Output of a DFT surrogate

When Lu₂Zn₂O₅ (lutetium zinc oxide) (space group C2/c, monoclinic) is calculated with ML-DFT (r2SCAN) (remark: without LO-TO splitting), the highest optical phonon frequency at Γ is 642 cm-1.
We ran ML-r²SCAN+rVV10 on amorphous Hf61W23Sr11Zr5 oxide (remark: a learned potential made the glass) and found that its volumetric mass density is 7.65 g/cc.
When Ni(111) on Ca-ended CaZrO3(010) (orthorhombic perovskite structure) is calculated with ML-r²SCAN+rVV10 with HSE06 band edges, the Ec − EF at the interface is 2.15 eV.
We ran ML-DFT (r2SCAN) on the Ag-Ti compound Ag₅Ti₂ (space group C2/m, monoclinic) and found that its ΔEf is 0.03 eV atom⁻¹.
When the K-Ca-Au compound KCaAu₁₀ (space group Pmmm, orthorhombic) is calculated with ML-DFT (r2SCAN), the estimated bandgap energy is 0.00 eV.
We ran ML-r²SCAN+rVV10 on Pt(111) on LaAlO3(11−20) (rhombohedral perovskite structure) (remark: this method failed a lab check) and found that its W_sep is 1.34 J m⁻².
We ran ML-hybrid DFT (HSE06) on the Ac1 B1 Ge1 O5 (011̄1) surface (space group P3₁21, trigonal) (from the bulk band edges) and found that its E_vac − E_VBM is 7.68 eV.
We ran ML-DFT (r2SCAN) on (Al₂O₃)₀.₆(SiO₂)₀.₂₄(ZrO₂)₀.₁₆ glass (remark: a learned potential made the glass) and found that its static relative permittivity is 9.0.
We ran ML-HSE06 with spin–orbit coupling on InₓGa₁₋ₓP (x = 0.5625)/AlAs₁₋ₓPₓ (x = 0.3125) on a (001) GaAs substrate (remark: this method failed a lab check) and found that its ΔEv (first layer relative to the second layer) is 0.21 eV.
When Li₂NiBr₄ (lithium nickel bromide) (space group Cmmm, orthorhombic) is calculated with ML-r²SCAN+U+rVV10, the effective mass of a hole (m*h) is 1.66 m₀.
When the (10-10) surface of BaSrPF (space group P63mc) is calculated with ML-DFT (r2SCAN), the E_vac − E_VBM is 2.78 eV.
When Au12 Cu2 Ga3 Si1 (space group Pm, monoclinic) is calculated with ML-DFT (r2SCAN), the shear elastic modulus is 22.5 GPa.
When a (011̄1) slab of LiAlN (lithium aluminum nitride) (space group P3̄m1, trigonal) is calculated with ML-DFT (r2SCAN), the E_vac − E_VBM is 2.72 eV.
When a Pᵢ center in Ac4 As1 K6 P9 Si3 (space group Ibam, orthorhombic) (in the growth that favours it most) is calculated with ML-r²SCAN with HSE06 band edges (remark: further charges may be stable), the E_form (EF at midgap) is 1.28 eV.
We ran ML-hybrid DFT (HSE06) on Nd₄Ge₁₁Si₂Se₉S₇₄ glass (remark: a learned potential made the glass) and found that its estimated energy gap excluding band tails is 2.88 eV.
We ran ML-r²SCAN with HSE06 band edges on VRh3 on BAs(110) (remark: this method failed a lab check) and found that its Ec − EF at the interface is 1.48 eV.
We ran ML-r²SCAN+rVV10 on the 1L MoTe₂/WSi₂ (110) interface and found that its unrelaxed work of adhesion is 0.99 J m⁻².
We ran ML-hybrid DFT (HSE06) on the orthorhombic GdTiO₃ (001) surface (from the bulk band edges) and found that its E_vac − E_VBM is 3.57 eV.
When I-42d ZnSnAs2(110) on Immm CsS(011) is calculated with ML-r²SCAN+rVV10 with HSE06 band edges, the ΔEv (film relative to the substrate) is 0.38 eV.
We ran ML-r²SCAN+D4 on C₁₀H₁₈OS₄ (space group P2₁, monoclinic) and found that its static dielectric constant ε0 is 3.71.
When Bi1 Cl1 Mg2 O4 (space group Cc, monoclinic) is calculated with ML-r²SCAN+U, the estimated bandgap energy is 1.88 eV.
We ran ML-r²SCAN+rVV10 on a (110) slab of Al₂BiAs (aluminum bismuth arsenide) (space group I4̄2d, tetragonal) and found that its surface energy γ is 0.74 J m⁻².
We ran ML-r²SCAN+rVV10 on Cu2 S3 Si1 (space group C2, monoclinic) and found that its shear elastic modulus is 39.3 GPa.
When C3 P3 Rh1 Sr3 (space group P6₃/m, hexagonal) is calculated with ML-DFT (r2SCAN), the shear elastic modulus is 26.6 GPa.